Rough figures, taken from calculations and perturbed at random

| Crystal | Symmetry | System | Theory | Remark | Result |
|---|---|---|---|---|---|
| 2H-WS2 | P63/mmc | N on S's site next to Nb on W's site | approximate HSE06 | - | pair binding energy (> 0 is attractive) for N_{S}′ + Nb_{W}′ → (N_{S}–Nb_{W})′′ -0.63 eV |
| Cu2O | Pn-3m | Cl on O's site next to N on O's site | approximate HSE06 | Cl_O–N_O can rearrange into a lower defect | pair binding energy (> 0 is attractive) for Fermi energy at the valence band edge 0.28 eV |
| monoclinic gallium(III) oxide | - | O_{i}-Sn_{Ga} complex | approximate HSE06 | - | pair binding energy (> 0 is attractive) for Sn_{Ga}^{•} + O_{i}^{•} → (Sn_{Ga}–O_{i})^{••} -0.4 eV |
| ordered Hf0.5Zr0.5O2 | #7 | Al_{Zr}-Al_{Zr} complex, ordered alloy | approximate HSE06 | the host may rearrange around Al_Zr–Al_Zr(0) | pair binding energy (> 0 is attractive) for neutral defects 1.79 eV |
| alpha-Al2O3 | R-3c | Y on Al's site next to interstitial H | approximate HSE06 | - | pair binding energy (> 0 is attractive) for neutral defects -0.63 eV |
| low quartz (silicon dioxide) | - | Mg_{Si}-F_{O} complex | approximate HSE06 | - | pair binding energy (> 0 is attractive) for F_{O}^{•} + Mg_{Si}′′ → (F_{O}–Mg_{Si})′ 4.13 eV |
| magnesia | #225 | Na_{Mg}-B_{Mg} complex | approximate HSE06 | - | pair binding energy (> 0 is attractive) for B_{Mg}^{•} + Na_{Mg}′ → (B_{Mg}–Na_{Mg})^{×} 1 eV |
| CuAu-I ordered In0.5Ga0.5As | - | Te_{As}-C_{As} complex, ordered alloy | approximate HSE06 | - | pair binding energy (> 0 is attractive) for neutral defects 1.1 eV |
| 4H-silicon carbide | - | Si_{C}-Al_{Si} complex | approximate HSE06 | - | pair binding energy (> 0 is attractive) for Al_{Si}′ + Si_{C}^{×} → (Al_{Si}–Si_{C})′ -0.59 eV |
| wurtzite aluminum nitride | #186 | Hf_{Al}-Ca_{Al} complex | approximate HSE06 | - | pair binding energy (> 0 is attractive) for Ca_{Al}′ + Hf_{Al}^{×} → (Ca_{Al}–Hf_{Al})′ 0.44 eV |
| hafnia | #29 | Al_{Hf}-Al_{Hf} complex | approximate HSE06 | the host may rearrange around Al_Hf–Al_Hf(0) | pair binding energy (> 0 is attractive) for Al_{Hf}^{×} + Al_{Hf}^{×} → (Al_{Hf}–Al_{Hf})^{×} 1.6 eV |
| beta-silicon nitride | - | Al_{Si}-Al_{Si} complex | approximate HSE06 | - | pair binding energy (> 0 is attractive) for Fermi energy at the valence band edge -0.16 eV |
| rhombohedral LaAlO3 | R-3c | Hf on Al's site next to N on O's site | approximate HSE06 | - | pair binding energy (> 0 is attractive) for Hf_{Al}^{•} + N_{O}′ → (Hf_{Al}–N_{O})^{×} 0.59 eV |
| α-quartz GeO2 | P3121 | Hf on Ge's site next to Si on Ge's site | approximate HSE06 | - | pair binding energy (> 0 is attractive) for Fermi energy at mid-gap 0 eV |
| monoclinic zirconium dioxide | - | H_{i}-Sr_{Zr} complex | approximate HSE06 | - | pair binding energy (> 0 is attractive) for Fermi energy at mid-gap 0.46 eV |
| wurtzite GaN | P63mc | B on Ga's site next to Ca on Ga's site | approximate HSE06 | - | pair binding energy (> 0 is attractive) for neutral defects 1.33 eV |